- Fd-3m MgRh2O4(111) on Pnma Ca2Ge(100): ML-r2SCAN+rVV10 with HSE06 band edges valence offset (film less substrate) -2.4 eV
- BiHf (P-6m2, No. 187): ML-r2SCAN plasma frequency 2.5 eV
- KNbO3/LaLuO3 grown on SrHf0.5Sn0.5O3(001): an ML model of a dielectric-dependent hybrid with spin–orbit coupling (remark: this method failed a lab check) electron barrier from the first layer into the second 3.9 eV
- Pm-3n Mo3Si(110) on P63/mmc BN(0001): ML-r2SCAN+rVV10 with HSE06 band edges (remark: this method failed a lab check) electron barrier 2.0 eV
- amorphous Al0.7Ti0.3Ox: ML-r2SCAN (remark: a learned potential made the glass) static dielectric constant 13
- Mo3Ni2O12 (C2/c, No. 15): ML-r2SCAN+U hole mass 10 m_e
- AlGaS2Se (P6_3mc, No. 186): ML-r2SCAN hole mass 1.3 m_e
- Ca6Ga2Si3N10 (P-42m): ML-HSE06 predicted band gap 3.1 eV
- Pt3Ru on amorphous ZrO2: ML-r2SCAN (remark: a learned potential made the glass; this method failed a lab check) effective work function 5.0 eV
- amorphous Sb37Ge11Ga11S41: ML-r2SCAN+rVV10 (remark: a learned potential made the glass) formation energy -0.2 eV/atom
- AgCaScTe3 (P2_1/m, No. 11): ML-r2SCAN and r2SCAN+rVV10 electronic permittivity 10
- Cu2MoS4 (P-42m), As on S's site: ML-HSE06 (remark: further charges may be stable) transition level above valence band (0/-1) 1.2 eV
- film of PtSn4 on Cd2SeTe(110): ML-r2SCAN with HSE06 band edges (remark: this method failed a lab check) electron barrier 0.0 eV
- Rb2PtCl6(100) (Fm-3m) covered by BeS(110) (F-43m): ML-r2SCAN+rVV10 (remark: this method failed a lab check) work of separation 0.2 J/m²
- Mg3BeS4 (I-42m), (001) surface, from the bulk band edges: ML-HSE06 ionization energy 7.1 eV
- K4O4Th (P-1, No. 2): ML-r2SCAN+U bulk modulus 34 GPa
- YInO3(001) (Pnma) covered by InGaP2(100) (P-4m2) [zincblende (110)]: ML-r2SCAN+rVV10 (remark: this method failed a lab check) work of separation 1.6 J/m²
- Be3Ga2S8Si (R-3c, No. 167): ML-r2SCAN static dielectric constant 11
- Ga8Gd3Zn3 (Immm, No. 71): ML-r2SCAN plasma frequency 3.6 eV
- amorphous Mg–B–C–O (12 at.% Mg, 65 at.% B, 13 at.% C and 10 at.% O, 2.024 g/cm3): ML-r2SCAN+rVV10 (remark: a learned potential made the glass) Young's modulus 175 GPa
- LiBr(100) (Fm-3m) grown on CuAlTe2(001) (I-42d): ML-r2SCAN+rVV10 with HSE06 band edges valence offset (film less substrate) -1.1 eV
- InAlAs (In content 31.25%)/In0.25Al0.6875Ga0.0625As grown on Al0.4375Ga0.5625As(001): ML-HSE06 with spin–orbit coupling (remark: this method failed a lab check) electron barrier from the first layer into the second 0.0 eV
- S8Ta4Zn (R3m, No. 160): ML-HSE06 predicted band gap 0.0 eV
- Os(0001)/TiO2-terminated cubic perovskite-type SrTiO3(001) stack: ML-r2SCAN+rVV10 (remark: this method failed a lab check) work of separation 1.8 J/m²
- As2Au2CaPt3 (Immm, No. 71): ML-r2SCAN plasma frequency 3.8 eV
- TbZn(100) (Pm-3m) covered by KrF2(112) (I4/mmm), fit 4: ML-r2SCAN+rVV10 (remark: this method failed a lab check) work of separation 5.7 J/m²
- Sm2Ga3NiBO10 (Ccce), at 300 K: ML-r2SCAN+U isotopically pure lattice thermal conductivity 4 W/(m K)
- La4Mg3Ni (P4/mmm, No. 123): ML-r2SCAN shear modulus 18 GPa
- monolayer ZrS2 contacted by Ta(100): ML-r2SCAN+rVV10 with HSE06 band edges (remark: this method failed a lab check) electron barrier 0.7 eV
- LiRhO2(0001) (R-3m) grown on Ge(111) (Fd-3m): ML-r2SCAN+rVV10 with HSE06 band edges valence offset (film less substrate) -1.5 eV
- PtAs2(110) (Pa-3) grown on Ag2ZnSnS4(001) (I-42m): ML-r2SCAN+rVV10 with HSE06 band edges valence offset (film less substrate) 0.4 eV
- Hf3O12Pb4Ti (Pc, No. 7), temperature: 300: ML-r2SCAN mean lattice thermal conductivity with one isotope of each element at 300 K by the Boltzmann equation in r2SCAN 1.2 W/(m K)